ML-DFT (r2SCAN) gives intermetallic PdCu₆Sr₂ (Immm, No. 71) a resistivity times mean free path of 18.2 ×10⁻¹⁶ Ω m².
ML-DFT (r2SCAN) gives intermetallic Ta₃V₉Fe₁₆W₁₆ (Pm, No. 6) a reflectance (550 nm) of 56.3 %.
ML-DFT (r2SCAN) gives YThSbO₆ (P3̄1c, No. 163) an electron polaron mass of 0.90 m_e.
ML-r2SCAN+rVV10 gives Cs₆IBr₃F₂ (C2/m, No. 12) a predicted least direct gap of 4.42 eV.